Within ML-r²SCAN, crystalline Ta3NbC4 on amorphous Al2O3 (remark: a learned potential made the glass) is found to have an unrelaxed work of separation of 1.33 J m-2.